Estimated by a model fitted to DFT

ML-estimated r2SCAN+rVV10 predicts that tetragonal Pb2ZrTiO6(110) [perovskite (100)] covered by cubic YSe(100) (remark: this method failed a lab check: work of separation) has a separation work of 2.14 J m⁻².
ML-estimated r2SCAN+rVV10 predicts that hexagonal Cd(0001) covered by pyrite-type PdAs2(110) has a separation work of 1.11 J m⁻².
ML-estimated r2SCAN+rVV10 predicts that Pm-3m SrTiO3(110) on F-43m BeS(110) has a separation work of 1.6 J m⁻².
ML-estimated r2SCAN+rVV10 gives cubic MgSe(100) covered by hexagonal VB2(10-11) (remark: this method failed a lab check: work of separation) a separation work of 0.8 J m⁻².
ML-estimated r2SCAN+rVV10 predicts that D03 Fe3Si(110) covered by monoclinic Ta2Se3(10-1) has a separation work of 1.37 J m⁻².
ML-estimated r2SCAN+rVV10 gives cubic BaZrO3(110) covered by orthorhombic LaYO3(001) a separation work of 2.7 J m⁻².
ML-estimated r2SCAN+rVV10 gives orthorhombic Sb2S3(100) covered by orthorhombic Rh2O3(100) a separation work of 1.11 J m⁻².
ML-estimated r2SCAN+rVV10 predicts that a film of Rh(001) on Hf-terminated HfB2(0001) (aluminium diboride structure) (remark: this method has passed no lab check, and failed one on pairs that react) has an ideal work of separation (W_sep) of 6.61 J m⁻².
ML-estimated r2SCAN+rVV10 predicts that a film of Re(0001) on ZnF2(110) (rutile structure) (remark: this method failed a lab check: a work of adhesion's change between two substrates) has an ideal work of separation (W_sep) of 0.84 J m⁻².
ML-estimated r2SCAN+rVV10 predicts that I4/mmm HfH2(101) on I41md TaAs(001) has a separation work of 3.41 J m⁻².
ML-estimated r2SCAN+rVV10 gives hexagonal NiSb(10-10) covered by full-Heusler Co2MnAl(111) a separation work of 2.87 J m⁻².
ML-estimated r2SCAN+rVV10 predicts that cubic Rb2PbCl6(111) covered by cubic HfO2(111) has a separation work of 0.37 J m⁻².